Surrogate-model predictions

formula; space group; system; functional; remark; result
wurtzite GaN; P63mc; F on N's site next to Te on N's site; ML-HSE06; -; binding energy of the complex (positive if bound) for neutral pair from neutral constituents 1 eV
diamond (C); -; phosphorus–copper complex (P_C–Cuᵢ); estimated HSE06; shallow levels aren't counted; donor level (1+/0) above E_v 2.77 eV
sapphire (Al₂O₃); -; tellurium–yttrium complex (Te_O–Y_Al); estimated HSE06; -; binding energy of the complex (positive if bound) for neutral pair from neutral constituents 0.37 eV
β-Ga2O3; C2/m; Mo on Ga's site next to N on O's site; ML-estimated HSE06; -; binding energy of the complex (positive if bound) for neutral pair from neutral constituents 1.5 eV
bixbyite In₂O₃; -; sulfur–hydrogen complex (S_O–Hᵢ); ML-estimated HSE06; shallow levels aren't counted; transition level (7+/5+) below E_c 2.22 eV
α-SnO; P4/nmm; Sc on Sn's site next to Ti on Sn's site; ML-predicted HSE06; -; binding energy of the complex (positive if bound) for neutral pair from neutral constituents 0.06 eV
2H-MoS₂; P6₃/mmc, No. 194; boron–magnesium complex (B_Mo–Mg_Mo); ML-predicted HSE06; -; binding energy of the complex (positive if bound) for Fermi level in the middle of the gap 0.46 eV
AlN; -; tantalum–nitrogen complex (Ta_Al–Nᵢ); estimated HSE06; -; binding energy of the complex (positive if bound) for (Ta_Al–Nᵢ)•• from Ta_Al•• + Nᵢ× 0.73 eV
HfZrO4; Pc; S on O's site next to Ti on Hf's site, an ordered alloy; ML-HSE06; -; binding energy of the complex (positive if bound) for Fermi level at the host's own trapped hole's level 0.88 eV
h-BN; P63/mmc; Ga on B's site next to N on B's site; estimated HSE06; -; binding energy of the complex (positive if bound) for (Ga_B–N_B)× from Ga_B× + N_B× 0.55 eV
wurtzite BeO; P63mc; B on Be's site next to Fe on Be's site; ML-predicted HSE06; shallow levels aren't counted; transition level (4-/5-) above E_v 9.19 eV
HfO₂; Pca2₁, No. 29; sodium–silicon complex (Na_Hf–Si_Hf); surrogate HSE06; shallow levels aren't counted; transition level (1-/3-) above E_v 1.86 eV
4H-SiC; P63mc; In on C's site next to interstitial N; ML-estimated HSE06; shallow levels aren't counted; donor level (1+/0) below E_c 2.08 eV
AlAs; F-43m; C migration by the vacancy mechanism, zinc-blende, on As's site, paired with a vacancy of As, charge -2; estimated r²SCAN; -; migration barrier 2.61 eV
InP; F-43m; Ni migration by the interstitial mechanism, zinc-blende, charge +2; ML-predicted r²SCAN; -; migration barrier 0.89 eV
GaSb; -; migration of the Ca_Ga–V_Ga pair, net charge -4; surrogate r²SCAN; -; migration barrier 2.11 eV